compound, space group, theory, interband ε2 (5 eV)
HfNMn2, P4/mmm, ML-r²SCAN, 8.22
Tm2Co2B3, C2/m, ML-r²SCAN, 7.74
ScRe2, P63/mmc, ML-r²SCAN, 11.5
Ag4Cu, Fdd2, ML-r²SCAN, 3.81
CaInAs, I4/mmm, ML-r2SCAN+rVV10, 7.98
RhAu4Ag5, P4/mmm, ML-r²SCAN, 4.38
Y2RhPd5, Pbam, ML-r²SCAN, 9.5
Y3Pt2Ga3, P-62m, ML-r²SCAN, 7.07
HfGa3Ni2Pt, P4/mmm, ML-r²SCAN, 9.7
Mg3CoPd2Ga3, P-62m, ML-r²SCAN, 6.05
Ga3TaAl8, R3m, ML-r²SCAN, 5.99
Li4Ca5Hf3Zn12, Pmmn, ML-r²SCAN, 5.32